According to ML-r2SCAN+rVV10, amorphous Ti46Zr23Al21Si10 oxide (remark: a learned potential made the glass) has a density of 4.01 g/cm³.